Estimated by a model fitted to DFT

Compound, Functional, Work of separation W_sep [J m⁻²]
AgBr(100) on AgLaOS(001), ML-r²SCAN+rVV10, 0.99